PrTaC2 [R-3m], (10-17) surface; ML-DFT (r2SCAN); specific surface energy: 1.26 J m-2